ML-r2SCAN+rVV10 gives tetragonal MgCdSn<sub>2</sub>As<sub>4</sub> (space group I-4, No. 82) a vibrational free energy (50 K) of 28.4 meV/atom.
ML-r2SCAN+U predicts that Mo3(PO4)4 (space group P21/c) has a vibrational free energy (50 K) of 92.7 meV/atom.
ML-r2SCAN meta-GGA gives orthorhombic Mn<sub>2</sub>SiAl (space group Pmmm, No. 47) a vibrational free energy (50 K) of 46.2 meV/atom.
ML-r2SCAN+U predicts that OsInO4 (space group I41md) has a vibrational free energy (50 K) of 68.4 meV/atom.
ML-r2SCAN meta-GGA gives tetragonal Mn<sub>2</sub>CoH<sub>5</sub> (space group P4/nmm, No. 129) a vibrational free energy (50 K) of 144.9 meV/atom.
ML-r2SCAN meta-GGA predicts that GaBiTeO6 (space group P3112) has a vibrational free energy (50 K) of 67.3 meV/atom.
ML-r2SCAN+rVV10 predicts that orthorhombic RbZnThTe<sub>3</sub> (space group Cmcm, No. 63) has a vibrational free energy (50 K) of 15.5 meV/atom.
ML-r2SCAN meta-GGA predicts that NiMnCrS4 (space group Imma) has a vibrational free energy (50 K) of 43.5 meV/atom.
ML-r2SCAN meta-GGA predicts that orthorhombic RbFO<sub>4</sub> (space group Pnma, No. 62) has a vibrational free energy (50 K) of 63.2 meV/atom.
ML-r2SCAN meta-GGA predicts that α-Zr<sub>2</sub>N<sub>2</sub>S has a vibrational free energy (50 K) of 64.1 meV/atom.
ML-r2SCAN meta-GGA predicts that BaSiN2 (space group P21/c) has a vibrational free energy (50 K) of 78.6 meV/atom.
ML-r2SCAN meta-GGA gives Eu2Pd3O8 (space group R-3m) a vibrational free energy (50 K) of 63.2 meV/atom.
ML-r2SCAN meta-GGA gives ScTaBi (space group Cmmm) a vibrational free energy (50 K) of 23.9 meV/atom.
ML-r2SCAN+U predicts that cubic Ca<sub>3</sub>Cr<sub>2</sub>Hf<sub>3</sub>O<sub>12</sub> (space group Ia-3d, No. 230) has a vibrational free energy (50 K) of 65.5 meV/atom.
ML-r2SCAN meta-GGA predicts that Sc2TeO6 (space group P321) has a vibrational free energy (50 K) of 73.9 meV/atom.
ML-r2SCAN meta-GGA predicts that TlAsS2 (space group P-1) has a vibrational free energy (50 K) of 26.2 meV/atom.
ML-r2SCAN meta-GGA gives hexagonal TiAu<sub>2</sub> (space group P6<sub>2</sub>22, No. 180) a vibrational free energy (50 K) of 22.7 meV/atom.
ML-r2SCAN meta-GGA predicts that rhombohedral AgGeAsS (space group R3m, No. 160) has a vibrational free energy (50 K) of 30.2 meV/atom.
ML-r2SCAN+rVV10 predicts that tetragonal Ag<sub>2</sub>InGaTe<sub>4</sub> (space group I-4, No. 82) has a vibrational free energy (50 K) of 18.3 meV/atom.
ML-r2SCAN+U gives rhombohedral CaNiPd<sub>3</sub>Se<sub>8</sub> (space group R-3m, No. 166) a vibrational free energy (50 K) of 28.4 meV/atom.
ML-r2SCAN meta-GGA predicts that cubic Li<sub>10</sub>B<sub>14</sub>O<sub>25</sub>F<sub>2</sub> (space group F23, No. 196) has a vibrational free energy (50 K) of 114.5 meV/atom.
ML-r2SCAN meta-GGA gives triclinic YNb<sub>4</sub>O<sub>9</sub> (space group P1, No. 1) a vibrational free energy (50 K) of 66.9 meV/atom.
ML-r2SCAN+U predicts that monoclinic nickel metaphosphate (space group C2/c, No. 15) has a vibrational free energy (50 K) of 98.9 meV/atom.
ML-r2SCAN+U+rVV10 predicts that orthorhombic Cs<sub>9</sub>MnCo<sub>2</sub>F<sub>15</sub> (space group P2<sub>1</sub>2<sub>1</sub>2, No. 18) has a vibrational free energy (50 K) of 29.3 meV/atom.
ML-r2SCAN meta-GGA predicts that orthorhombic Y<sub>3</sub>AsO<sub>7</sub> (space group Cmcm, No. 63) has a vibrational free energy (50 K) of 66.7 meV/atom.
ML-r2SCAN meta-GGA gives tetragonal CoGaAlS<sub>4</sub> (space group P4<sub>1</sub>22, No. 91) a vibrational free energy (50 K) of 45.1 meV/atom.
ML-r2SCAN meta-GGA predicts that LiH2PS4 (space group Pna21) has a vibrational free energy (50 K) of 96.7 meV/atom.
ML-r2SCAN meta-GGA gives orthorhombic In<sub>7</sub>Fe<sub>7</sub>CoB<sub>14</sub> (space group Fmmm, No. 69) a vibrational free energy (50 K) of 69.2 meV/atom.
ML-r2SCAN meta-GGA predicts that Ba1 Ge1 Ra2 Si1 Sr1 (space group C2/m) has a vibrational free energy (50 K) of 13.9 meV/atom.
ML-r2SCAN+U gives rhombohedral SrPtPd<sub>3</sub>O<sub>8</sub> (space group R-3m, No. 166) a vibrational free energy (50 K) of 67.6 meV/atom.
ML-r2SCAN meta-GGA gives tetragonal NaNdO<sub>2</sub> (space group P-4n2, No. 118) a vibrational free energy (50 K) of 48.0 meV/atom.
ML-r2SCAN+rVV10 predicts that AgBeAlSe3 (space group P21) has a vibrational free energy (50 K) of 39.2 meV/atom.